{"formula": "CsK8H", "sg": "P3m1", "case": "(10-14) surface", "xc": "ML-r²SCAN+rVV10", "surface energy [J/m²]": 0.13}
{"formula": "Na2ZnSiSe4", "sg": "Pc", "case": "(010) surface", "xc": "ML-DFT (r2SCAN)", "surface energy [J/m²]": 0.24}